| Compound | Theory | Result |
|---|---|---|
| hexagonal TaB2 (0001) covered by L12 ThRh3 (110) | ML-r2SCAN+rVV10 | work function difference (ThRh3 minus TaB2) -0.70 eV |
| Im-3m Li(100) on Pnma Pt3Ge2(101) | ML-r2SCAN+rVV10 | work function difference (Li minus Pt3Ge2) -2.00 eV |
| hexagonal Ho (0001) covered by face-centered cubic Pt (100) | ML-r2SCAN+rVV10 | work function difference (Pt minus Ho) 2.37 eV |
| orthorhombic Fe3C (010) covered by orthorhombic SrSn (010) | ML-r2SCAN+rVV10 | work function difference (SrSn minus Fe3C) -2.14 eV |
| cubic MgAu (100) covered by hexagonal Sc5Si3 (0001) | ML-r2SCAN+rVV10 | work function difference (Sc5Si3 minus MgAu) -1.75 eV |
| P63/mmc Cd(0001) on Pm-3m LaPb3(110) | ML-r2SCAN+rVV10 | work function difference (Cd minus LaPb3) 0.48 eV |
| P6/mmm YB2(11-20) on Pm-3m BaNbO3(100) | ML-r2SCAN+rVV10 | work function difference (YB2 minus BaNbO3) 0.66 eV |
| orthorhombic AuSn4 (001) covered by tetragonal MnGa (001) | ML-r2SCAN+rVV10 | work function difference (MnGa minus AuSn4) -0.30 eV |
| face-centered cubic Au (110) covered by cubic Sc3InN (100) | ML-r2SCAN+rVV10 | work function difference (Sc3InN minus Au) -1.78 eV |
| I41md TaAs(001) on Im-3m Cr(110), fit 3 | ML-r2SCAN+rVV10 | work function difference (TaAs minus Cr) -0.46 eV |
| Pm-3m ZrRu(100) on P6222 NbGe2(10-10) | ML-r2SCAN+rVV10 | work function difference (ZrRu minus NbGe2) 0.02 eV |
| H-phase Ti2AlN (0001) covered by tetragonal FePt (001) | ML-r2SCAN+rVV10 | work function difference (FePt minus Ti2AlN) 0.03 eV |
| cubic LaZn (110) covered by hexagonal NbAu2 (10-11), coincidence cell 2 | ML-r2SCAN+rVV10 | work function difference (NbAu2 minus LaZn) 1.68 eV |
| I41/amd Mo2N(001) on Fm-3m Cu(100) | ML-r2SCAN+rVV10 | work function difference (Mo2N minus Cu) -0.87 eV |
| hexagonal Ti2AlC (0001) covered by MAX-phase Ti2GaN (0001) | ML-r2SCAN+rVV10 | work function difference (Ti2GaN minus Ti2AlC) 0.11 eV |
| P42/mnm IrO2(110) on P63/mmc Ru(0001) | ML-r2SCAN+rVV10 | work function difference (IrO2 minus Ru) 0.90 eV |